Q: What does ML-r²SCAN+rVV10 give for Al2O3/CaO-doped SiO2 glass (17.6 mol% Al2O3 and 5.9 mol% CaO) (remark: a learned potential made the glass)?
A: The formation energy per atom (E_form) is -3.04 eV per atom.